Formula & Symmetry & Method & Shear modulus μ [GPa] \\
\hline
tetragonal Y₂PtC₂ & I4/mmm & ML-r2SCAN+rVV10 & 67 \\
orthorhombic HfCoNb₆ & Cmmm & ML-r2SCAN & 45.4 \\
tetragonal Sc₂₁TaAl₂Zn₁₄Ga₇ & P4mm & ML-r2SCAN & 50 \\
tetragonal V₂N & P4/nmm & ML-r2SCAN & 143 \\